# Approximate values from a learned model for real and hypothetical materials (not calculations)

With ML-r2SCAN with HSE06 band edges, we obtain for a Zr dopant on a Sr site (ZrSr) in monoclinic SrGa2O4 (strontium gallate) (space group P2_1/c) (remark: further charges may be stable) a (+1/0) level relative to the valence band maximum of 4.3 eV.
With ML-HSE06, we obtain for a S dopant on an O site (SO) in monoclinic CaH2P2O7 (calcium dihydrogen pyrophosphate) (space group C2/c) (remark: further charges may be stable) a (+1/0) level relative to the valence band maximum of 1.4 eV.
With ML-HSE06, we obtain for a Sb dopant on a Sn site (SbSn) in orthorhombic SnPtS (space group Pca2_1) (remark: further charges may be stable) a (+1/0) level relative to the valence band maximum of 0.9 eV.
With ML-r2SCAN with HSE06 band edges, we obtain for a native N interstitial (N_i) in orthorhombic NH4RbSO4 (space group Pnma) (remark: further charges may be stable) a (+1/0) level relative to the valence band maximum of 2.3 eV.
With ML-r2SCAN with HSE06 band edges, we obtain for a Ba dopant on a K site (Ba_K) in monoclinic VK3O3S (space group P2_1/m) (remark: further charges may be stable) a (+1/0) level relative to the valence band maximum of 3.4 eV.
With ML-r2SCAN+rVV10 with HSE06 band edges, we obtain for a Sm dopant on a Zn site (SmZn) in tetragonal ZnCdTe2 (space group P-4m2) (remark: further charges may be stable; 4f levels left out) a (+1/0) level relative to the valence band maximum of 1.8 eV.
With ML-HSE06, we obtain for Ni on Ba's site in Ba2CdO3 (space group C2/c) (remark: further charges may be stable) a (+1/0) level relative to the valence band maximum of 0.8 eV.
Calculations on a missing Sb atom (VSb) in tetragonal Sn2BeMgSb4 (space group I-4) with ML-DD-RSH-CAM (remark: further charges may be stable) yield a (+1/0) level relative to the valence band maximum of 0.1 eV.
With ML-r2SCAN with HSE06 band edges, we obtain for La on Sr's site in BaSr2O3 (space group P-3m1) (remark: further charges may be stable) a (+1/0) level relative to the valence band maximum of 4.1 eV.
With ML-r2SCAN with HSE06 band edges, we obtain for a Ge dopant on an In site (GeIn) in orthorhombic InScTe3 (space group Cmc2_1) (remark: further charges may be stable) a (+1/0) level relative to the valence band maximum of 0.5 eV.
Calculations on a vanadium dopant on a Na site in cubic SrNaP (space group F-43m) with ML-HSE06 (remark: further charges may be stable) yield a (+1/0) level relative to the valence band maximum of 1.8 eV.
With ML-r2SCAN with HSE06 band edges, we obtain for a N dopant on an O site (NO) in rhombohedral BaZrO3 (barium zirconium oxide) (space group R-3c) (remark: further charges may be stable) a (+1/0) level relative to the valence band maximum of 1.5 eV.
With ML-r2SCAN with HSE06 band edges, we obtain for a La dopant on a Sc site (LaSc) in cubic scandium(III) fluoride (remark: further charges may be stable) a (+1/0) level relative to the valence band maximum of 1.9 eV.
With ML-r2SCAN with HSE06 band edges, we obtain for Nb on Si's site in SiC (space group F-43m) (remark: further charges may be stable) a (+1/0) level relative to the valence band maximum of 1.9 eV.
With ML-HSE06, we obtain for an As dopant on a Si site (AsSi) in monoclinic SiS2 (silicon(IV) sulfide) (space group P2_1/c) (remark: further charges may be stable) a (+1/0) level relative to the valence band maximum of 1.8 eV.
With ML-r2SCAN with HSE06 band edges, we obtain for the H interstitial (H_i) in wakefieldite (yttrium vanadate) (remark: further charges may be stable) a (+1/0) level relative to the valence band maximum of 3.4 eV.
With ML-HSE06, we obtain for a C dopant on a Sn site (CSn) in monoclinic Sn9Sr2Ba4O24 (space group C2/m) (remark: further charges may be stable) a (+1/0) level relative to the valence band maximum of 1.1 eV.
With ML-HSE06, we obtain for an Al dopant on a vanadium site (Al_V) in trigonal V2RhBaO8 (space group P-3) (remark: further charges may be stable) a (+1/0) level relative to the valence band maximum of 0.5 eV.
Calculations on Cr on Ti's site in Ba2TiS4 (space group Pnma) with ML-r2SCAN+rVV10 with HSE06 band edges (remark: further charges may be stable) yield a (+1/0) level relative to the valence band maximum of 0.8 eV.
Calculations on Ba on Tm's site in NdTmO2Te (space group I4mm) with ML-HSE06 (remark: further charges may be stable; 4f levels left out) yield a (+1/0) level relative to the valence band maximum of 0.0 eV.
With ML-r2SCAN with HSE06 band edges, we obtain for a F dopant on an O site (FO) in titanite-type TaAlCaO5 (remark: further charges may be stable) a (+1/0) level relative to the valence band maximum of 4.8 eV.
With ML-HSE06, we obtain for a Mn dopant on a Zn site (MnZn) in tetragonal ZnCs3H5 (space group I4/mcm) (remark: further charges may be stable) a (+1/0) level relative to the valence band maximum of 0.4 eV.
Calculations on a F dopant on an O site (F_O) in gurimite (barium orthovanadate) with ML-HSE06 (remark: further charges may be stable) yield a (+1/0) level relative to the valence band maximum of 3.5 eV.
With ML-r2SCAN with HSE06 band edges, we obtain for Ce on Cu's site in CeCuSeS (space group P21/c) (remark: further charges may be stable) a (+1/0) level relative to the valence band maximum of 1.5 eV.
Calculations on a missing O atom (Va_O) in tetragonal GdVO4 (gadolinium orthovanadate) (space group I4_1/a) with ML-DD-RSH-CAM (remark: further charges may be stable) yield a (+1/0) level relative to the valence band maximum of 4.3 eV.
Calculations on a native Ac interstitial (Ac_i) in monoclinic VAlAc2O6 (space group C2/m) with ML-HSE06 (remark: further charges may be stable) yield a (+1/0) level relative to the valence band maximum of 2.6 eV.
With ML-r2SCAN+rVV10 with HSE06 band edges, we obtain for a missing N atom (VN) in monoclinic C6H4N4O3Zn (space group P2_1/c) (remark: further charges may be stable) a (+1/0) level relative to the valence band maximum of 3.3 eV.
Calculations on a Se dopant on a Sb site (SeSb) in monoclinic Li3SbO4 (lithium orthoantimonate) (space group P2/c) with ML-HSE06 (remark: further charges may be stable) yield a (+1/0) level relative to the valence band maximum of 3.1 eV.
Calculations on Y on Sr's site in Ca3Sr4O7 (space group Immm) with ML-HSE06 (remark: further charges may be stable) yield a (+1/0) level relative to the valence band maximum of 4.9 eV.
Calculations on As on Ge's site in MgGeSb2 (space group I-42d) with ML-HSE06 (remark: further charges may be stable) yield a (+1/0) level relative to the valence band maximum of 0.6 eV.
Calculations on an In dopant on a Cu site (InCu) in hexagonal CuLa3SiSe7 (space group P6_3) with ML-DD-RSH-CAM (remark: further charges may be stable) yield a (+1/0) level relative to the valence band maximum of 2.0 eV.
Calculations on a Sr dopant on an Ag site (SrAg) in tetragonal GaZn2AgSe4 (space group I-42m) with ML-r2SCAN with HSE06 band edges (remark: further charges may be stable) yield a (+1/0) level relative to the valence band maximum of 1.8 eV.